ML estimates for known or invented materials (not first-principles results)

With ML-r2SCAN+U+rVV10, we obtain for Tc3PdAu2Br4Cl12 (space group P212121) a m$_e$* of 12.7 mₑ.
With ML-r2SCAN+U+rVV10, we obtain for Co1 Fe1 I6 (space group P-31m, No. 162) a m$_e$* of 3.4 mₑ.
Calculations on SrPdMgRuO6 (space group Cm) with ML-r2SCAN yield a m$_e$* of 4.0 mₑ.
Calculations on BaZnSnF$_6$ (space group P3) with ML-r2SCAN yield a m$_e$* of 0.94 mₑ.
With ML-r2SCAN+U, we obtain for AcCo$_4$O$_8$ (space group C2/m) a m$_e$* of 9.9 mₑ.
Calculations on MnIn$_2$SnO$_6$ (space group R-3) with ML-r2SCAN+U yield a m$_e$* of 0.251 mₑ.
Calculations on Rb$_2$PtO$_2$ (space group Immm) with ML-r2SCAN yield a m$_e$* of 1.98 mₑ.
Calculations on K$_2$SrCdSb$_2$ (space group Pmc2$_1$) with ML-HSE06 with spin-orbit coupling where it matters, over all directions yield a m$_e$* of 0.130 mₑ.